All values below are estimates from a machine-learned model of what the named method would give, not calculations or measurements. Some random noise has been added.

For the pair binding energy (neutral charge states, negative if unbound) for Al occupying one W site and a single Mg atom replacing W side by side in monolayer WSe2, the ML-HSE06 value is 0.7 eV.
Based on ML-HSE06, the defect binding energy (pair and separate parts all uncharged, positive means bound) for S substituting for N and the Ti_i defect side by side in wurtzite AlN is estimated at -0.4 eV.
For the N_O substitutional defect adjacent to a single Be atom replacing Ge in GeO2 (P3121), the ML-HSE06 binding energy (separated minus paired, all defects neutral) is 2.60 eV.
With exchange and correlation described by ML-HSE06, the neutral-state binding energy for the Ti_i defect and Y on the Hf sublattice in adjacent positions in the HfZrO4 lattice is 5.5 eV.
The ML-HSE06 value of the neutral complex binding energy for a single O vacancy with substitutional Zr on the Zn site as its nearest neighbour in ZnO is 0.2 eV.
According to ML-HSE06, the defect binding energy (pair and separate parts all uncharged, positive means bound) for the 1NN complex of a single Nb atom replacing Mo with an extra Zr atom between lattice sites in bulk 2H-MoS2 equals about 1.80 eV.
Applied to Ag at an interstitial site directly beside an extra Sc atom between lattice sites in tetragonal SrTiO3 (remark: all defects neutral), ML-HSE06 gives the pair binding energy as -0.2 eV.
The ML-HSE06 number for the binding energy (neutral pair relative to its separate neutral parts, positive if bound) of crystalline InGaZnO4, with Ga and Zn ordered in rows with Bi on the In sublattice sitting right next to Pt at an interstitial site is 0.9 eV.
For interstitial Pd directly beside Al at an interstitial site in MoS2 (P63/mmc) (remark: all defects neutral), ML-HSE06 gives the defect-defect binding energy as 0.9 eV.
Turning to substitutional Hf on the Zn site in the first coordination shell of the Zr_i defect in zinc-blende ZnSe, the ML-HSE06 pair binding strength (energy by which the neutral pair lies below its separate neutral constituents) amounts to 0.7 eV.
The pair binding energy (energy of the isolated neutral defects minus that of the neutral pair) that ML-HSE06 assigns to a pair of adjacent defects in SiC (P63mc) comprising the S_i defect and an interstitial Fe atom is 2.7 eV.
The ML-HSE06 data give the pairwise binding energy for one H atom in place of a host O atom paired with one Ta atom in place of a host Sn atom at nearest-neighbour distance in litharge-type SnO (remark: all defects neutral) as 0.5 eV.
When the Si-on-Zn substitution with a single As atom replacing Te as its nearest neighbour in zinc-blende ZnTe is treated with ML-HSE06, the pair dissociation energy (energy needed to split the neutral pair into isolated neutral defects) is 2.6 eV.
Question: For Y occupying one Al site and Br substituting for O on neighbouring sites in Al2O3 (R-3c) (remark: all defects neutral), what is the pairwise binding energy in ML-HSE06? Answer: 0.90 eV.
We report the ML-HSE06 binding energy (neutral pair relative to its separate neutral parts, positive if bound) for an adsorbed Ti atom immediately neighbouring an adsorbed Na atom in monolayer MoS2 as 2.3 eV.
